The following values are all machine-learning estimates of the named functional's results, rather than calculations or measurements. Some random noise has been added.

Note that the surrogate r2SCAN+rVV10 relaxed work of separation (cost per unit area of detaching the film, with the impurity on the more favourable face) for TaN-terminated Ta2N(11-21) coated with TiN(001), with sulfur at a coverage of 0.46 ML at the boundary (remark: this method has passed no lab check, and failed one on pairs that react) is 1.4 J m⁻².
Turning to an overlayer of Mo(110) on CoSi(110) with 9.8 atoms/nm² of carbon at the buried interface (remark: not checked against measurements), the surrogate DFT (r2SCAN) relaxed film-substrate work of separation amounts to 2.4 J m⁻².
Method: surrogate hybrid DFT (HSE06); property: binding energy of the complex (positive = bound) for neutral defects; structure: the Bi(O)–Re(Zn) pair in GaInO4Zn (P2/m, an ordered alloy); value: about 1.3 eV.
The surrogate hybrid DFT (HSE06) functional places the association energy (> 0 is attractive) for neutral defects for zinc in an interstitial position neighboring silver on the germanium site in zincblende Si₀.₅Ge₀.₅ (F4̄3m, ordered alloy) at 1.8 eV.
As for Ta(110) on BaO-terminated BaTiO3(001) with 6.3 atoms of hydrogen per square nanometre where the two meet (remark: this method failed a lab check: a work of adhesion's change between two substrates), the relaxed film-substrate work of separation with surrogate r2SCAN+rVV10 comes out at 0.7 J m⁻².
The predicted work of separation for La2SiO5(100) covered first with 1.3e15 carbon atoms per square centimetre and then with Rh(111) (remark: not checked against measurements), using surrogate DFT (r2SCAN), is 0.8 J m⁻².
For the Cu(001)/V2O5(001) interface after the addition of 9.0e14 atoms/cm² of nitrogen (remark: this method failed a lab check: a work of adhesion's change between two substrates), surrogate r2SCAN+rVV10 gives the work of separation (relaxed, with the impurity staying on whichever surface gives the lower energy) as 0.46 J m⁻².
The table lists the surrogate hybrid DFT (HSE06) complex binding energy (energy cost of separating the pair) for neutral pair from neutral constituents for a Cr–Cl defect pair (Cr_i–Cl_As) in zinc blende boron arsenide as 1.8 eV.
The binding energy (neutral defects, isolated defects minus complex) that surrogate hybrid DFT (HSE06) assigns to a pair made of a Sr-for-Ge substitution and an interstitial Ni atom ($\mathrm{Sr_{Ge}}$–$\mathrm{Ni_{i}}$) in zinc blende Si$_{0.5}$Ge$_{0.5}$ (F$\bar{4}$3m, ordered alloy) is about 2.7 eV.
The surrogate DFT (r2SCAN) functional places the minimum segregation energy (interface minus semiconductor interior, at the most favourable site) for the sulfur interstitial at the junction of Mo (bcc) and SiGe(001) (remark: an idealized interface) at -3.4 eV.
Q: What is the surrogate hybrid DFT (HSE06) pairing energy (neutral defects, isolated defects minus complex) for the Y-H pair (Y(Zn)–H(Se)) in ZnSe? A: 1.9 eV.
